Surrogate-model predictions

Compound	Symmetry	Case	Method	Result
wurtzite ZnO	P63mc	sodium atom occupying a zinc site paired with zirconium at a zinc site	ML-estimated HSE06	energy lowering upon pairing, Na_Zn(-1) + Zr_Zn(+2) → Na_Zn–Zr_Zn(+1) 1.06 eV
wurtzite AlN	P63mc	Sr_Al substitutional defect next to Cl occupying one N site	ML-estimated HSE06	binding energy (positive if they attract) (Cl_N(0) + Sr_Al(-1) → Cl_N–Sr_Al(-1)) 0.63 eV
wurtzite GaN	P63mc	interstitial F next to interstitial Ni	ML-estimated HSE06	reaction energy gain for F_i(-1) + Ni_i(0) → F_i–Ni_i(-1) 0.43 eV
ceria (CeO2)	Fm-3m	Li_Ce-Cr_i complex	surrogate HSE06	energy lowering upon pairing, Li_Ce(-2) + Cr_i(+3) → Li_Ce–Cr_i(+1) 3.37 eV
HfSiO4	I41/amd	one B atom in place of a host Si atom paired with Cl at a site normally held by O at nearest-neighbour distance	ML-predicted HSE06	binding energy in the neutral charge state 7.07 eV
cubic diamond (C)	-	1NN complex of Sn occupying one C site with the Li interstitial	ML-estimated HSE06	binding energy (attraction positive) for Sn_C(0) + Li_i(-1) → Sn_C–Li_i(-1) 2.39 eV
α-quartz SiO2	P3221	Ge_Si-Se_O pair	ML-predicted HSE06	energy gain upon Ge_Si(0) + Se_O(+2) + h⁺ → Ge_Si–Se_O(+3) 0.99 eV
beta-Si3N4	-	Na interstitial beside Al substituting for Si	ML-estimated HSE06	binding energy (positive if they attract) (between neutral defects) 5.38 eV
silicon	-	Ag occupying one Si site and substitutional Ge on the Si site on neighbouring sites	ML-HSE06	association energy for Ag_Si(-1) + Ge_Si(0) → Ag_Si–Ge_Si(-1) 0.11 eV
monoclinic Ga2O3	-	first-neighbour pair formed by one Co atom in an interstitial position and Y occupying one Ga site	estimated HSE06	binding energy of the neutral pair 0.05 eV
zinc-blende GaAs	-	nearest-neighbor pair of Sn substituting for Ga and Ge replacing a Ga atom	estimated HSE06	neutral complex dissociation energy -0.28 eV
α-Al2O3	-	nearest-neighbour pair of Lu at a site normally held by Al and substitutional Ni on the Al site	surrogate HSE06	defect-pair binding energy for Lu_Al(0) + Ni_Al(-2) → Lu_Al–Ni_Al(-2) 0.33 eV
C-type Y2O3	-	S_O-H_i complex	surrogate HSE06	binding energy when E_F lies at mid-gap 0.41 eV
zinc-blende AlAs	-	complex of interstitial F and the Mn interstitial at nearest-neighbour separation	ML-estimated HSE06	binding energy with pair and constituents neutral 1.98 eV
3C-SiC	-	Mn_i defect and the B_C substitutional defect on neighbouring sites	ML-predicted HSE06	binding energy (positive if they attract) (Fermi level at mid-gap) 1.94 eV
bulk 2H-WSe2	-	interstitial Ni next to interstitial Ni	surrogate HSE06	binding energy of the +1 complex 0.01 eV